Predictions of a model fitted to DFT for real and hypothetical materials (not simulated directly)

Calculations on R32 Ga7Te10(01-12) on Cmcm MgTi2O5(110) with ML-r²SCAN+rVV10 (remark: this method failed a lab check) yield a work of interfacial separation of 0.5 J/m2.
With ML-r2SCAN meta-GGA, we obtain for Na4Tm3ScS8 (space group P2/m) a high-frequency dielectric constant ε$_∞$ of 5.0.
With ML-r²SCAN+rVV10 with HSE06 band edges, we obtain for Pm-3m SrZrO3(100) on R-3m MgB9N(0001) a barrier height for holes going from SrZrO$_3$ to MgB$_9$N of -2.3 eV.
With ML-DD-RSH-CAM, we obtain for V$_{\mathrm{As}}$ in monoclinic CsInAs$_4$ (space group C2, #5) (remark: further charges may be stable) a (-/0) level relative to the valence band maximum of 1.1 eV.
With ML-r²SCAN+rVV10, we obtain for the (001) surface of AlPSe4 (space group P-42c) (from the bulk band edges) an IP of 5.9 eV.
Calculations on monoclinic Mg$_2$Si$_2$As$_3$P (space group C2, #5) with ML-r2SCAN meta-GGA yield a static relative permittivity of 11.
With ML-r2SCAN meta-GGA, we obtain for tetragonal Mg$_2$FeCoPt$_2$In$_2$ (space group P-4m2, #115) an estimated energy gap of 0.0 eV.
With ML-r²SCAN+rVV10, we obtain for amorphous Zr73Te17Ge10 oxide (remark: a learned potential made the glass) an E-modulus of 106 GPa.
Calculations on monoclinic Mn$_3$Tl$_{18}$CrCl$_{26}$ (space group Cm, #8) with ML-HSE06 hybrid DFT yield an estimated energy gap of 2.9 eV.
With ML-r²SCAN+rVV10, we obtain for As2Te (space group P-3m1) a shear modulus μ of 27 GPa.
Calculations on tetragonal ZrRh$_2$Si$_2$ (space group I4/mmm, #139) with ML-r2SCAN meta-GGA yield an estimated energy gap of 0.0 eV.
With ML-HSE06 hybrid DFT, we obtain for rhombohedral CsAsF$_6$ (space group R-3m, #166) an estimated energy gap of 8.2 eV.